Machine-learning estimates for real and hypothetical materials (not simulated directly).

GdCo3S6 [P21/m]
functional: ML-r2SCAN
conduction-band effective mass: 1.64 m_0

InMo3F12 [R-3m, #166]
functional: ML-r2SCAN
conduction-band effective mass: 1.08 m_0

Mg2Pa2O7 [C2/m, #12]
functional: ML-r2SCAN+U
conduction-band effective mass: 12.9 m_0

Na3GeCoN2 [Imma, #74]
functional: ML-r2SCAN
conduction-band effective mass: 0.70 m_0

Mn2ZnSnO6 [I-4m2, #119]
functional: ML-r2SCAN
conduction-band effective mass: 1.36 m_0

Ba3Mn4AlO11 [Ia-3]
functional: ML-r2SCAN, without spin-orbit coupling, over all directions
conduction-band effective mass: 1.89 m_0

LiTlHgS2 [C2/m]
functional: ML-r2SCAN+rVV10
conduction-band effective mass: 0.36 m_0

PbSe2 [P1]
functional: ML-r2SCAN+rVV10
conduction-band effective mass: 0.40 m_0

Cu2MgF8 [P2_1/c, #14]
functional: ML-r2SCAN
conduction-band effective mass: 3.3 m_0

C26H20FeI10O4S2 [P-1, #2]
functional: ML-r2SCAN+rVV10
conduction-band effective mass: 5.6 m_0

teschemacherite (NH4HCO3)
functional: ML-r2SCAN
conduction-band effective mass: 0.72 m_0

CsBaCoF6 [F-43m, #216]
functional: ML-r2SCAN+U+rVV10
conduction-band effective mass: 29 m_0

Fe3BiO6 [R-3]
functional: ML-r2SCAN
conduction-band effective mass: 8.1 m_0

PdTeICl [P-1, #2]
functional: ML-r2SCAN+rVV10
conduction-band effective mass: 0.52 m_0

K2TiOCl5 [Pnma]
functional: ML-r2SCAN+rVV10
conduction-band effective mass: 19.8 m_0

Ba2CdUO6 [P1, #1]
functional: ML-r2SCAN
conduction-band effective mass: 36 m_0

YF2Cl [R-3m]
functional: ML-r2SCAN+rVV10
conduction-band effective mass: 1.52 m_0

Sr3Zn2Si5H10O20 [P-1, #2]
functional: ML-r2SCAN
conduction-band effective mass: 0.49 m_0

BaCaS2 [R3m, #160]
functional: ML-r2SCAN+rVV10
conduction-band effective mass: 0.50 m_0

LiCuF5 [C2/c, #15]
functional: ML-r2SCAN
conduction-band effective mass: 1.31 m_0

NaBaAgH6 [F-43m, #216]
functional: ML-r2SCAN
conduction-band effective mass: 0.48 m_0

Cs2SiPm4S9 [C2]
functional: ML-r2SCAN+rVV10
conduction-band effective mass: 0.87 m_0

C20H12B2Br2 [P2_1/c, #14]
functional: ML-r2SCAN+rVV10
conduction-band effective mass: 3.8 m_0

Rb6Au2I3Cl [C2/m]
functional: ML-r2SCAN+rVV10
conduction-band effective mass: 0.71 m_0